crystal & space group & theory & E$_{form}$ [eV per atom] \\
\hline
rhombohedral NaYMo$_{2}$O$_{6}$ & R32, #155 & ML-HSE06 hybrid DFT & -2.36 \\
orthorhombic Rb$_{3}$(B$_{12}$H$_{12}$)Cl & Amm2, #38 & ML-r2SCAN meta-GGA & -0.49 \\